Surrogate-model predictions

Crystal	Theory	Remark	Work of separation [J/m²]
P63/mmc Nb2GaC(10-10) on P-6m2 WC(10-10)	ML-predicted r2SCAN+rVV10	-	2.86
cubic nickel(111)/tetragonal zirconia(101) stack	ML-predicted r2SCAN+rVV10	this method failed a lab check: work of separation	1.52
cubic copper vanadium selenide (100)/silicon carbide (110) [F-43m] stack	ML-predicted r2SCAN+rVV10	-	0.93
tetragonal tantalum dioxide (101)/orthorhombic osmium diantimonide (010) stack	ML-predicted r2SCAN+rVV10	this method failed a lab check: work of separation	1.39
Cmcm InVO4(010) on I41/a BaWO4(101)	ML-predicted r2SCAN+rVV10	-	0.46
lead(001) deposited on lanthanum indate (001) (orthorhombic perovskite structure)	ML-predicted r2SCAN+rVV10	this method failed a lab check: a work of adhesion's change between two substrates	0.6
orthorhombic BaCu2S2(001)/orthorhombic SrSi6N8(010) stack	ML-predicted r2SCAN+rVV10	-	1.4
cubic NbIr3(110)/tetragonal Hf5Te4(100) stack	ML-predicted r2SCAN+rVV10	-	3.86
cubic cobalt monosilicide (100)/cubic YRh2(111) stack	ML-predicted r2SCAN+rVV10	-	3.35
Fd-3m LaRh2(100) on I4/mmm MoSi2(110)	ML-predicted r2SCAN+rVV10	-	3.52
Pm-3n Nb3Pt(110) on C2/m SrBi2O4(100)	ML-predicted r2SCAN+rVV10	this method failed a lab check: work of separation	1.64
cubic TbHg(100)/tetragonal diiron boride (001) stack	ML-predicted r2SCAN+rVV10	-	4.14